FrAl4Ag3Sn8F32 in P-1 by ML-r2SCAN meta-GGA -> electron effective mass 1.78 m_e
interface of In₀.₃₇₅Al₀.₅₆₂₅Ga₀.₀₆₂₅As with Zn₀.₅₆₂₅Cd₀.₃₁₂₅Mg₀.₁₂₅Se (substrate: InP(110)) by ML-HSE06 with spin–orbit coupling (remark: this method failed a lab check) -> band offset VBM(In₀.₃₇₅Al₀.₅₆₂₅Ga₀.₀₆₂₅As) − VBM(Zn₀.₅₆₂₅Cd₀.₃₁₂₅Mg₀.₁₂₅Se) 0.80 eV
Cu2MgGeTe4 in I-4 by ML-r2SCAN+rVV10 (remark: without LO-TO splitting) -> highest phonon wavenumber at q = 0 (without LO–TO splitting) 266 cm-1
Nb₃BeC in Cmcm, No. 63 by ML-r2SCAN meta-GGA -> intrinsic resistivity at 300 K 44.8 μΩ·cm